Machine-learning estimates.

ML-r²SCAN+rVV10 with HSE06 band edges run on Rh2P (100) deposited on PbS (100) (remark: this method failed a lab check) finished: electron barrier = -0.01 eV
ML-r²SCAN+rVV10 with HSE06 band edges run on YPt2 (111) deposited on CaS (100) (remark: this method failed a lab check) finished: electron barrier = 0.64 eV
ML-r²SCAN+rVV10 with HSE06 band edges run on Zr3O (0001) deposited on RbDyS2 (11-20) (remark: this method failed a lab check; 4f levels left out) finished: electron barrier = 0.24 eV
ML-r²SCAN+rVV10 with HSE06 band edges run on Fm-3m TiN(100) on Pnma YScO3(100) (remark: this method failed a lab check) finished: electron barrier = 2.04 eV
ML-r²SCAN+rVV10 with HSE06 band edges run on WTe2 (001) deposited on InAs (110) (remark: this method failed a lab check) finished: electron barrier = -0.18 eV
ML-r²SCAN+rVV10 with HSE06 band edges run on Fm-3m InTe(100) on F-43m AlSb(110) (remark: this method failed a lab check) finished: electron barrier = 1.08 eV
ML-r²SCAN+rVV10 with HSE06 band edges run on Fe (100) deposited on Mg2Si (111) (remark: this method failed a lab check) finished: electron barrier = -0.08 eV
ML-r²SCAN+rVV10 with HSE06 band edges run on Pt6Si5 (001) deposited on Dy2O3 (110) (remark: this method failed a lab check; 4f levels left out) finished: electron barrier = 1.77 eV
ML-r²SCAN+rVV10 with HSE06 band edges run on Ni2Si (001) deposited on HfSiO4 (110) (remark: this method failed a lab check) finished: electron barrier = 2.32 eV
ML-r²SCAN+rVV10 with HSE06 band edges run on HfC (100) deposited on Ba3In2O6 (001) (remark: this method failed a lab check) finished: electron barrier = -0.31 eV
ML-r²SCAN+rVV10 with HSE06 band edges run on LaCu2 (10-10) deposited on Sc2S3 (001) (remark: this method failed a lab check) finished: electron barrier = 0.16 eV
ML-r²SCAN+rVV10 with HSE06 band edges run on Im-3m Ta(100) on P-4m2 Ga2AsP(100) [zincblende (110)] (remark: this method failed a lab check) finished: electron barrier = 1.09 eV
ML-r²SCAN+rVV10 with HSE06 band edges run on AuZn (100) deposited on Se (10-10) (remark: this method failed a lab check) finished: electron barrier = 0.92 eV
ML-r²SCAN+rVV10 with HSE06 band edges run on VB (010) deposited on LiAlSi (110) (remark: this method failed a lab check) finished: electron barrier = 0.23 eV
ML-r²SCAN+rVV10 with HSE06 band edges run on DyH2 (111) deposited on t-ZrO2 (101) (remark: this method failed a lab check; 4f levels left out) finished: electron barrier = 0.92 eV
ML-r²SCAN+rVV10 with HSE06 band edges run on Fm-3m YB12(100) on Pna21 MgSiN2(010) (remark: this method failed a lab check) finished: electron barrier = 2.67 eV
ML-r²SCAN+rVV10 with HSE06 band edges run on P42/mnm TaO2(110) on Fm-3m BaO(100) (remark: this method failed a lab check) finished: electron barrier = 1.03 eV
ML-r²SCAN+rVV10 with HSE06 band edges run on TaC (100) deposited on Cu2CdSnS4 (001) (remark: this method failed a lab check) finished: electron barrier = 0.06 eV
ML-r²SCAN+rVV10 with HSE06 band edges run on AuSn (10-11) deposited on AlSb (110) (remark: this method failed a lab check) finished: electron barrier = 1.06 eV
ML-r²SCAN+rVV10 with HSE06 band edges run on I4/mcm Co2B(101) on Pbcn BiVO4(010) (remark: this method failed a lab check) finished: electron barrier = 0.59 eV
ML-r²SCAN+rVV10 with HSE06 band edges run on A15 W (100) deposited on hexagonal CdS (10-10), coincidence cell 4 (remark: this method failed a lab check) finished: electron barrier = 0.23 eV
ML-r²SCAN+rVV10 with HSE06 band edges run on TbHg (100) deposited on AlInP2 (100) [zincblende (110)] (remark: this method failed a lab check; 4f levels left out) finished: electron barrier = 0.92 eV
ML-r²SCAN+rVV10 with HSE06 band edges run on P63/mmc Ru(0001) on R-3m Ge4As2Te7(0001) (remark: this method failed a lab check) finished: electron barrier = 0.01 eV
ML-r²SCAN+rVV10 with HSE06 band edges run on Pnma NiSi(111) on Pn-3m Ag2O(110) (remark: this method failed a lab check) finished: electron barrier = 0.11 eV